Machine-learning estimates, not calculations

P on Si's site next to interstitial Be in beta-Si3N4 (P63/m) was studied in ML-hybrid DFT (HSE06) (remark: shallow levels aren't counted), where its (1-/2-) double acceptor level above the valence band equals 4.99 eV.

Zn at the Zr position adjacent to an O vacancy in HZO (HfZrO4) (Pc) (ordered alloy) was studied in surrogate hybrid DFT (HSE06) (remark: shallow levels aren't counted), where its (0/2-) transition level above the valence band equals 4.18 eV.

As at the Si position adjacent to B at the Si position in quartz (silica) (P3_221) was studied in surrogate hybrid DFT (HSE06) (remark: shallow levels aren't counted), where its (0/2-) transition level above the valence band equals 5.4 eV.

Nb at the Ga position adjacent to an As vacancy in zinc blende gallium arsenide was studied in estimated hybrid DFT (HSE06) (remark: shallow levels aren't counted), where its (2+/1+) double donor level above the valence band equals 0.2 eV.

Within ML-estimated hybrid DFT (HSE06), La at the Ga position adjacent to Te at the N position in wurtzite gallium nitride (remark: shallow levels aren't counted) is found to have a (2+/1+) double donor level above the valence band of 0.41 eV.

In on a lattice site adjacent to O on a lattice site in c-silicon was studied in ML-estimated hybrid DFT (HSE06) (remark: shallow levels aren't counted), where its (0/1-) acceptor level above the valence band equals 0.99 eV.

Li at the Ga position adjacent to Na at the Ga position in monoclinic gallium oxide was studied in estimated hybrid DFT (HSE06) (remark: shallow levels aren't counted), where its (0/1-) acceptor level above the valence band equals 1.61 eV.

B at the Hf position adjacent to a Cu interstitial in monoclinic hafnium oxide was studied in ML-estimated hybrid DFT (HSE06) (remark: shallow levels aren't counted), where its (1-/2-) double acceptor level above the valence band equals 4.8 eV.

Within ML-estimated hybrid DFT (HSE06), a Co interstitial adjacent to the F self-interstitial in alpha-calcium fluoride (remark: shallow levels aren't counted) is found to have a (2+/1+) double donor level above the valence band of 1.91 eV.

Within surrogate hybrid DFT (HSE06), Cl at the S position adjacent to Sc at the W position in 2H-tungsten disulfide (remark: shallow levels aren't counted) is found to have a (0/1-) acceptor level above the valence band of 0.18 eV.

Ga on O's site next to Zr on Al's site in α-Al2O3 (R-3c) was studied in ML-estimated hybrid DFT (HSE06) (remark: shallow levels aren't counted), where its (2-/3-) triple acceptor level above the valence band equals 7.83 eV.

Ga at the Be position adjacent to a Cu interstitial in wurtzite beryllium oxide was studied in ML-predicted hybrid DFT (HSE06) (remark: shallow levels aren't counted), where its (3+/2+) triple donor level above the valence band equals 2.09 eV.